In place of calculations or measurements, all entries below give a machine-learned model's estimate of what the named method would yield. Some random noise has been added.

Applied to an interstitial Au atom paired with F substituting for O at nearest-neighbour distance in wurtzite ZnO, estimated HSE06 gives the neutral-pair binding energy (positive when the pair is more stable than its separate neutral parts) as 0.8 eV.
Estimated HSE06 puts the pair stabilization energy (energy saved by combining two neutral defects into a neutral complex) for the Y_Al substitutional defect directly beside a single Re atom replacing Al in θ-Al2O3 at 0.9 eV.
Our estimated HSE06 estimate of the binding energy (neutral pair relative to its separate neutral parts, positive if bound) for an extra Na atom on the monolayer directly beside Te occupying one S site in monolayer MoS2 is about 0.27 eV.
Next is the nearest-neighbour pair of F at a site normally held by Te and one Si atom in place of a host Zn atom in ZnTe (F-43m), where estimated HSE06 puts the binding energy (drop in energy from two distant neutral defects to one neutral pair) at 1.6 eV.
When a complex of Ta substituting for Mo and substitutional Ni on the Mo site at nearest-neighbour separation in monolayer MoSe2 is treated with estimated HSE06, the pairing energy (isolated neutral defects minus neutral pair, positive if bound) is 0.7 eV.
Result for Fe at a site normally held by Zn and one Mo atom in place of a host Zn atom on neighbouring sites in zinc-blende ZnSe, estimated HSE06 level, defect binding energy (pair and separate parts all uncharged, positive means bound): 1.01 eV.
As for an extra Zn atom between lattice sites and the Be-on-Zr substitution in adjacent positions in the zircon, ZrSiO4 lattice, the binding energy (neutral pair relative to its separate neutral parts, positive if bound) with estimated HSE06 comes out at 8.05 eV.
With the estimated HSE06 functional, the pairwise binding energy for the first-neighbour pair formed by the Ag interstitial and interstitial Ni in fluorite CeO2 (remark: all defects neutral) works out to 0.9 eV.
If you need the defect-pair binding energy for Li at an interstitial site taken up by the V_O defect in GeO2 (P42/mnm) (remark: all defects neutral), estimated HSE06 gives 0.2 eV.
Modelling the first-neighbour pair formed by Nb occupying one La site and the Al_i defect in La2O3 (remark: all defects neutral) with estimated HSE06, one finds that the pairwise binding energy is about 0.7 eV.
The neutral binding energy (referenced to the two isolated neutral defects, positive if pairing is favoured) that estimated HSE06 assigns to the first-neighbour pair formed by Re occupying one W site and the Cl_S substitutional defect in bulk 2H-WS2 is 0.85 eV.
Density functional theory with estimated HSE06 puts the binding energy (energy released when two neutral defects form a neutral pair) for a complex of Br at a site normally held by S and the Ba_Zn substitutional defect at nearest-neighbour separation in zinc-blende ZnS at about 1.1 eV.
Using estimated HSE06, we find that the pairing energy (isolated neutral defects minus neutral pair, positive if bound) for an interstitial F atom and Cr at an interstitial site in adjacent positions in the fluorite CaF2 lattice is 6.21 eV.
